Approximate values: calculated results with some random noise added.

The approximate HSE06 functional places the E_m (3D) for fluorine-vacancy-assisted migration of fluorine-site chlorine in fluorite-type calcium fluoride (Fm3̄m, charge state +1) at 0.7 eV.
For an interstitial fluorine atom at the interface of In₀.₅Al₀.₅As grown on (001)-oriented In₀.₅Ga₀.₅As (1.44×10¹⁴ cm⁻²), the E(solute at interface) − E(solute in bulk In₀.₅Ga₀.₅As) expected from approximate r2SCAN is about -0.76 eV.
The approximate HSE06 value of the complex binding energy (neutral pair from neutral constituents, positive if bound) for a nearest-neighbor In_{Ga}–Cu_{Ga} pair in ZB gallium arsenide is 0.33 eV.
Approximate r2SCAN+rVV10 with HSE06 band edges puts the conduction band lineup (SnO₂ measured from Ga₂O₃) for tetragonal SnO₂ (100) on a rhombohedral Ga₂O₃ (101̄1) substrate at -1.76 eV.
System: a MgI₂/HfNCl van der Waals heterostructure; functional: approximate r2SCAN+rVV10 with HSE06 band edges; conduction band lineup (MgI₂ measured from HfNCl): about 1.32 eV.
The complex binding energy ((Ge_{Si}–O_{N})⁺¹ from Ge_{Si}⁰ + O_{N}⁺¹, positive if bound) for a nearest-neighbor O_{N}–Ge_{Si} pair in β-silicon nitride, according to approximate HSE06, is about -0.52 eV.
The complex binding energy (neutral pair from neutral constituents, positive if bound) for a nearest-neighbor Si_{N}–Hf_{Si} pair in β-silicon nitride, according to approximate HSE06, is 0.39 eV.
The E(solute at interface) − E(solute in bulk GaN) for Cd in place of Ga or In at the interface of In0.25Ga0.75N on GaN(0001) (2.85×10¹⁴ per cm²) (remark: a nearly equal site gives another shift), according to approximate r2SCAN, is about -0.20 eV.
Modelling phosphorus diffusing interstitially in θ-alumina (C2/m, charge state +5) (remark: r2SCAN's barrier changed by +0.41 eV from the smaller supercell to the larger, so it may not be converged in the cell's size; In r2SCAN a form with the displaced host atom further from the guest, or the host further rearranged, lies up to 0.6 eV below the lowest compact form) with approximate HSE06, one finds that the [0 1 0] migration barrier is 2.5 eV.
Question: For Pm-3m SrTiO3(110) on P42/mnm SnO2(110), what is the valence band lineup (SrTiO₃ measured from SnO₂) in approximate r2SCAN+rVV10 with HSE06 band edges? Answer: 0.39 eV.
If approximate r2SCAN is used for boron diffusing interstitially in monoclinic hafnium oxide (P2₁/c, charge state +3), the resulting upper bound on the 3D migration barrier is about 3.95 eV.
For a nearest-neighbor Fᵢ–Al_{Si} pair in α-quartz silica (P3₂21) (remark: Al_Si–F_i(0) can rearrange into a lower defect; Al_Si–F_i can rearrange into a lower defect), we find the approximate HSE06 ε(0/+1) − E_v to be 0.56 eV.
[approximate r2SCAN] The ΔE_seg (bulk Ge → interface) for Br_i at the Ge/Si(110) heterointerface (1.59×10¹⁴ cm⁻²) (remark: another sort of site lies lower) is -0.02 eV.
In the case of Ca on Al's site next to N on O's site in alpha-Al2O3 (R-3c) (remark: Ca_Al–N_O(+4) can rearrange into a lower defect; Ca_Al–N_O(+4) may not be converged; the host may rearrange around Ca_Al–N_O(+4)), the complex binding energy ((Ca_{Al}–N_{O})⁺⁴ from Ca_{Al}⁺¹ + N_{O}⁺³, positive if bound) from approximate HSE06 is 2.57 eV.
For iron diffusing interstitially in α-quartz germanium dioxide (P3₁21, charge state +2, unpaired electrons: 4), we find the approximate r2SCAN upper bound on the 3D migration barrier to be 1.4 eV.
For the complex binding energy (neutral pair from neutral constituents, positive if bound) for a nearest-neighbor V_{Al}–C_{As} pair in cubic aluminum arsenide (remark: C_As–v_Al(0) can rearrange into a lower defect; C_As–v_Al can rearrange into a lower defect; v_Al can rearrange into a lower defect), the approximate HSE06 value is 0.2 eV.
For a nearest-neighbor Hᵢ–S_{O} pair in alpha-quartz silica, approximate HSE06 gives the metastable donor ionization energy (0/+1) as 1.62 eV.
